# Neural-network predictions for known or invented materials

Calculations on a Fm-3m VH2(110) contact to Fm-3m PbS(111) with ML-r2SCAN+rVV10 with HSE06 band edges (remark: this method failed a lab check) yield an n-type Schottky barrier of -0.31 eV.
Calculations on NaSrCoWO6 (space group #4) (at 300 K) with ML-r2SCAN+U yield a k_L (no isotope scattering) of 3.4 W/mK.
With ML-DFT (r2SCAN), we obtain for CaRuIr11 (space group C2/m) a heat of formation of -0.07 eV atom⁻¹.
Calculations on BaAu3Ag3 (120) (space group #59) with ML-DFT (r2SCAN) yield a work function Φ of 3.66 eV.